Machine-learning estimates, not calculations

## Fm-3m Au(100) on Pm-3m TiIr3(111)
ML-predicted r2SCAN+rVV10 results
ideal work of separation (W_sep): 3.3 J/m2

## F-43m AlAs(110) on Pnma Sb2S3(100)
ML-predicted r2SCAN+rVV10 results
ideal work of separation (W_sep): 0.4 J/m2

## CoGa(110)/LaCd(110)
ML-predicted r2SCAN+rVV10 results
ideal work of separation (W_sep): 2.6 J/m2

## K2MgH4(001)/ZnSnAs2(110)
ML-predicted r2SCAN+rVV10 results
ideal work of separation (W_sep): 0.4 J/m2

## I4/mcm Fe2B(001) on P63/mmc Ti3SiC2(0001)
ML-predicted r2SCAN+rVV10 results
ideal work of separation (W_sep): 5 J/m2

## Mo5Si3(100)/NiSi(001)
ML-predicted r2SCAN+rVV10 results
ideal work of separation (W_sep): 4.2 J/m2

## Pm-3m ScPd3(100) on Pnma LaYO3(100)
ML-predicted r2SCAN+rVV10 results
remark: this method failed a lab check: work of separation
ideal work of separation (W_sep): 1.8 J/m2

## film of Na(110) on BaO-terminated BaTiO3(001)
ML-predicted r2SCAN+rVV10 results
remark: this method failed a lab check: a work of adhesion's change between two substrates
separation work: 0.3 J/m2

## BiOI(001)/Sr3Ti2O7(001)
ML-predicted r2SCAN+rVV10 results
ideal work of separation (W_sep): 0.3 J/m2

## Tb(10-10)/RbI(100)
ML-predicted r2SCAN+rVV10 results
remark: this method failed a lab check: work of separation
ideal work of separation (W_sep): 0.2 J/m2

## film of La(001) on LaInO3(010)
ML-predicted r2SCAN+rVV10 results
remark: this method failed a lab check: a work of adhesion's change between two substrates
separation work: 3.9 J/m2

## Pt2Ge(10-10)/Au(111)
ML-predicted r2SCAN+rVV10 results
ideal work of separation (W_sep): 2.6 J/m2

## AlGaAs2(112) [zincblende (110)]/Si3Ge(110) [diamond structure (100)]
ML-predicted r2SCAN+rVV10 results
ideal work of separation (W_sep): 1.6 J/m2

## W2B(211)/MoP(10-11)
ML-predicted r2SCAN+rVV10 results
ideal work of separation (W_sep): 4.5 J/m2

## P21/m V2O5(001) on P-3m1 Hf2N2S(0001)
ML-predicted r2SCAN+rVV10 results
ideal work of separation (W_sep): 0.8 J/m2

## CaZnF4(112)/RbLaO2(0001)
ML-predicted r2SCAN+rVV10 results
ideal work of separation (W_sep): 0.4 J/m2

## NbSb2(001)/PdHg(101)
ML-predicted r2SCAN+rVV10 results
ideal work of separation (W_sep): 2.2 J/m2

## InGaP2(112) [zincblende (110)]/CdP2(100)
ML-predicted r2SCAN+rVV10 results
ideal work of separation (W_sep): 1 J/m2

## Cu2SnTe3(010)/Nd2O2Te(103)
ML-predicted r2SCAN+rVV10 results
remark: this method failed a lab check: work of separation
ideal work of separation (W_sep): 0.5 J/m2

## ZrRh3(100)/InGaO3(0001)
ML-predicted r2SCAN+rVV10 results
remark: this method failed a lab check: work of separation
ideal work of separation (W_sep): 2.4 J/m2

## Sn(100)/hexagonal CdSe(0001)A
ML-predicted r2SCAN+rVV10 results
remark: this method failed a lab check: work of separation
ideal work of separation (W_sep): 0.9 J/m2

## YCu5(10-10)/CsCuO(110)
ML-predicted r2SCAN+rVV10 results
remark: this method failed a lab check: work of separation
ideal work of separation (W_sep): 0.6 J/m2

## Pd4Se(100)/Cu2ZnSnS4(001)
ML-predicted r2SCAN+rVV10 results
remark: this method failed a lab check: work of separation
ideal work of separation (W_sep): 1.9 J/m2

## Ti6O(10-10)/RbBr(100)
ML-predicted r2SCAN+rVV10 results
remark: this method failed a lab check: work of separation
ideal work of separation (W_sep): 0.7 J/m2